Calculated results with some random noise added

| formula | symmetry | system | method | remark | result |
|---|---|---|---|---|---|
| monoclinic HfO2 | P21/c | complex of a La_Hf substitution and a H interstitial | approximate HSE06 | - | +1/0 level relative to the VBM 1.05 eV |
| Hf0.5Zr0.5O2 in hafnia's polar orthorhombic form, with Hf and Zr in alternate (001) planes | - | Ga substituting for Hf | approximate HSE06 | some electrons of Ga_Hf(-3) may be the host's own; the host may rearrange around Ga_Hf(-3) | transition level above valence band (-1/-3) 5.53 eV |
| quartz (SiO2) | P3221 | Mg substituting for Si adjacent to interstitial F | approximate HSE06 | Mg_Si–F_i(-1) can rearrange into a lower defect; Mg_Si–F_i can rearrange into a lower defect | -1/-2 level relative to the VBM 3.46 eV |
| zinc-blende GaAs | - | In on the Ga sublattice and Ga substituting for As side by side | approximate HSE06 | - | +1/0 level relative to the VBM 0.17 eV |